Neural-network predictions (not simulated directly):

- CuSnTe2 (space group R3m, rhombohedral), (02-21) slab: ML-r2SCAN+rVV10 surface energy per unit area 0.40 J m⁻²
- Mg2HgFeSe4 (space group I-42m, tetragonal), (001) slab: ML-r2SCAN+rVV10 surface energy per unit area 0.61 J m⁻²